Surrogate-model predictions

[ML-estimated HSE06] cubic Y2O3 (Ia-3), P on O's site next to interstitial H (remark: shallow levels aren't counted): charge transition level (+4/+2) below the conduction band minimum = 3.7 eV
[estimated HSE06] wurtzite ZnO, Mo substituting for Zn with Ag occupying one Zn site as its nearest neighbour (remark: shallow levels aren't counted): transition level below conduction band (+2/+1) = 1.4 eV
[ML-HSE06] Hf0.5Zr0.5O2 in hafnia's polar orthorhombic form, with Hf and Zr in alternate (001) planes, first-neighbour pair formed by Sb on the Zr sublattice and Ge substituting for Hf (remark: shallow levels aren't counted): E_C − ε(+1/-1) = 1.68 eV
[ML-predicted HSE06] monoclinic HfO2 (P21/c), Ca_Hf-P_Hf complex (remark: shallow levels aren't counted): ε(-1/-3) measured down from the conduction band edge = 1.18 eV